Neural-network predictions for real and hypothetical materials:

[ML-r²SCAN+SOC] C₁₂H₂₂Se₂Ga₂ (P1): conduction spin splitting coefficient α = 0.0978 eV Å
[ML-r²SCAN+SOC] C8H10Cd2N4O10S (P-1): conduction spin splitting coefficient α = 0.0000 eV Å
[ML-r²SCAN+SOC] MgSnSi₄O₁₀ (P4/ncc): conduction spin splitting coefficient α = 0.0000 eV Å
[ML-r²SCAN+SOC] CuH₂₁C₂₁N₈ (Pccm): conduction spin splitting coefficient α = 0.0000 eV Å
[ML-r²SCAN+SOC] TcClO2F8 (P21/c): conduction spin splitting coefficient α = 0.0000 eV Å
[ML-r²SCAN+SOC] BaBeCl₃F (Pbcn): conduction spin splitting coefficient α = 0.0000 eV Å
[ML-r²SCAN+SOC] KCaCoH6 (F-43m): conduction spin splitting coefficient α = 0.0588 eV Å
[ML-r²SCAN+SOC] Ba12TiSb5P4 (R-3m): conduction spin splitting coefficient α = 0.0000 eV Å
[ML-r²SCAN+SOC] SrLa₇Ge₇N₇O₁₅ (P1̄): conduction spin splitting coefficient α = 0.0000 eV Å
[ML-r²SCAN+SOC] Cs₈MgGe₈H₂₄Au₇ (C2/c): conduction spin splitting coefficient α = 0.0000 eV Å
[ML-r²SCAN+SOC] VTcS₄ (Pbcm): conduction spin splitting coefficient α = 0.0000 eV Å
[ML-r²SCAN+SOC] KCuF4 (I4/mcm): conduction spin splitting coefficient α = 0.0000 eV Å
[ML-r²SCAN+SOC] TiPd₂Se₆Cl₆ (P2₁/m): conduction spin splitting coefficient α = 0.0000 eV Å
[ML-r²SCAN+SOC] Zn2Cu6Au6O17 (Cmmm): conduction spin splitting coefficient α = 0.0000 eV Å
[ML-r²SCAN+SOC] C₈H₁₆SrN₄O₉S₂ (P1̄): conduction spin splitting coefficient α = 0.0000 eV Å
[ML-r²SCAN+SOC] CsGe₂SiP₃ (P1̄): conduction spin splitting coefficient α = 0.0000 eV Å
[ML-r²SCAN+SOC] K₂BaMo₂O₈ (R3̄m): conduction spin splitting coefficient α = 0.0000 eV Å
[ML-r²SCAN+SOC] BeS₂ (Pnnm): conduction spin splitting coefficient α = 0.0000 eV Å
[ML-r²SCAN+SOC] Ba(BF4)F (C2/c): conduction spin splitting coefficient α = 0.0000 eV Å
[ML-r²SCAN+SOC] barium aluminum tantalate (Fm3̄m): conduction spin splitting coefficient α = 0.0000 eV Å
[ML-r²SCAN+SOC] MgSnTeO₆ (P312): conduction spin splitting coefficient α = 0.0557 eV Å
[ML-r²SCAN+SOC] Al(NH3)2Br3 (C2/m): conduction spin splitting coefficient α = 0.0000 eV Å
[ML-r²SCAN+SOC] Tb₆Tl₂CdSiS₁₃ (I4̄2m): conduction spin splitting coefficient α = 0.1182 eV Å
[ML-r²SCAN+SOC] GaIrSe₃ (R3̄): conduction spin splitting coefficient α = 0.0000 eV Å